Learned estimates of DFT results for real and hypothetical materials

ML-r2SCAN+rVV10 run on YGeTe3 (P21/c) finished: E_coh with spin-orbit coupling = 3.81 eV per atom
ML-r2SCAN+rVV10 run on KNaMgSnSe4 (P-42c, #112) finished: E_coh with spin-orbit coupling = 3.32 eV per atom
ML-r2SCAN run on Zr2AgAu2 (P4/mbm) finished: E_coh with spin-orbit coupling = 4.74 eV per atom
ML-r2SCAN run on Ni2IrTb (Pmm2, #25) finished: E_coh with spin-orbit coupling = 5.38 eV per atom
ML-r2SCAN run on Ti6InBi (P4/mmm, #123) finished: E_coh with spin-orbit coupling = 4.11 eV per atom
ML-r2SCAN run on ZrTi8Bi3Pb4N4O19 (R3m) finished: E_coh with spin-orbit coupling = 5.60 eV per atom
ML-r2SCAN+rVV10 run on MnAuTe4 (C2/m, #12) finished: E_coh with spin-orbit coupling = 2.94 eV per atom
ML-r2SCAN run on MgMnIr2 (P4/mmm, #123) finished: E_coh with spin-orbit coupling = 4.84 eV per atom
ML-r2SCAN run on Ca5ZnCr4In2IrPt3 (P1, #1) finished: E_coh with spin-orbit coupling = 3.76 eV per atom
ML-r2SCAN run on Rh6CdIn5 (Cmmm, #65) finished: E_coh with spin-orbit coupling = 4.16 eV per atom
ML-r2SCAN+rVV10 run on Sn12Po4Te3SO4 (Cm, #8) finished: E_coh with spin-orbit coupling = 3.28 eV per atom
ML-r2SCAN run on Y6Al2Si6Ge5Au8 (Cmm2, #35) finished: E_coh with spin-orbit coupling = 4.57 eV per atom
ML-r2SCAN run on RbCrTeO6 (P312, #149) finished: E_coh with spin-orbit coupling = 4.15 eV per atom
ML-r2SCAN run on RaTl2Si2O6 (C2, #5) finished: E_coh with spin-orbit coupling = 5.28 eV per atom
ML-r2SCAN+rVV10 run on Al4Bi2AsTe (P2/m, #10) finished: E_coh with spin-orbit coupling = 3.16 eV per atom
ML-r2SCAN+rVV10 run on CaZnTe4 (F-43m) finished: E_coh with spin-orbit coupling = 2.74 eV per atom
ML-r2SCAN run on Zn2Pt9Sn (P4/mmm) finished: E_coh with spin-orbit coupling = 4.70 eV per atom
ML-r2SCAN+rVV10 run on Ba15Bi7Pt2Au (R-3m, #166) finished: E_coh with spin-orbit coupling = 3.48 eV per atom
ML-r2SCAN+rVV10 run on CsSrYBr6 (P-31c, #163) finished: E_coh with spin-orbit coupling = 3.85 eV per atom
ML-r2SCAN run on HfAuB (C2/m, #12) finished: E_coh with spin-orbit coupling = 6.05 eV per atom
ML-r2SCAN run on magnesium zirconate (Cmcm, #63) finished: E_coh with spin-orbit coupling = 6.42 eV per atom
ML-r2SCAN+rVV10 run on Th5CdAs4 (R-3m, #166) finished: E_coh with spin-orbit coupling = 5.58 eV per atom
ML-r2SCAN+rVV10 run on Ta7GaSb3Mo (R-3m, #166) finished: E_coh with spin-orbit coupling = 6.08 eV per atom
ML-r2SCAN run on Dy2SiO4Se (Pbcm, #57) finished: E_coh with spin-orbit coupling = 6.61 eV per atom
ML-r2SCAN run on TaRuSiAg (F-43m, #216) finished: E_coh with spin-orbit coupling = 5.47 eV per atom
ML-r2SCAN run on Hf9Mn3P7C2 (P4/nmm, #129) finished: E_coh with spin-orbit coupling = 6.04 eV per atom
ML-r2SCAN run on Ti5Mn5Pd2Rh3Au5 (R3m, #160) finished: E_coh with spin-orbit coupling = 4.58 eV per atom
ML-r2SCAN run on Hf2Pt (Fd-3m) finished: E_coh with spin-orbit coupling = 6.64 eV per atom
ML-r2SCAN+rVV10 run on CaCuTaAs (P4/nmm, #129) finished: E_coh with spin-orbit coupling = 4.79 eV per atom
ML-r2SCAN run on ordered Zr0.5Ti0.5Zn3 (Pmm2, #25) finished: E_coh with spin-orbit coupling = 2.64 eV per atom
ML-r2SCAN+rVV10 run on YAuGeS3 (P21/m) finished: E_coh with spin-orbit coupling = 4.59 eV per atom
ML-r2SCAN run on NbNi12Sc3 (P4/mmm) finished: E_coh with spin-orbit coupling = 4.96 eV per atom